Estimates, from a fitted model

Each compound, then its ML-estimated elastic stiffness constant C11 [GPa]
NaTlI₂ is 24
Cd₂Sn is 67
Cu₀.₃Ni₀.₇ is 250
Dy₂Zr₂O₇ is 310
V₀.₃₈Ta₀.₆₂ is 260
Bi₀.₉₉Te₀.₀₁ is 65
CeFeCo₄ is 170
cubic GaO (space group Im3̄m, No. 229) is 140